Values estimated by a neural network for possibly hypothetical materials:

Calculations on the (011̄2) facet of Cs₄CdBr₆ (space group R3̄c) (from the bulk band edges) with ML-r2SCAN+rVV10 yield an E_vac − E_VBM of 5.60 eV.
With ML-DFT-r2SCAN, we obtain for the (010) surface of YCu2Mo3 (space group Cmcm) a work function of 3.38 eV.